Output of a DFT surrogate for known or invented materials

With ML-r²SCAN and r²SCAN+rVV10, we obtain for HgCd4Se5 [No. 160] an optical permittivity ε_opt of 7.73. Calculations on PbAg12Zn6Ge5S24 [C2] with ML-r²SCAN yield a high-frequency dielectric constant ε∞ (r2SCAN) of 7.15.